Machine-learning estimates for real and hypothetical materials (not first-principles results).

Ba1 O6 P2 (space group P-31m, no. 162) was studied in ML-DFT-r2SCAN, where its electron mass (in the ab plane) equals 0.55 m_e.